At the ML-r²SCAN+U level, tetragonal Mg1 Mn1 O4 Sc1 (P4₁22, No. 91) shows a log moment slope with log volume of 0.21.
At the ML-r²SCAN shifted to the HSE06 gap+SOC level, YBiGeO5 (Pbca) shows an onset of direct absorption at 10 per μm of 4.87 eV.